Calculated results with some random noise added

We ran approximate HSE06 on the C_O-Cu_i complex in alpha-quartz SiO2 [P3221] and found that its +1/0 thermodynamic level (from VBM) is 3.99 eV.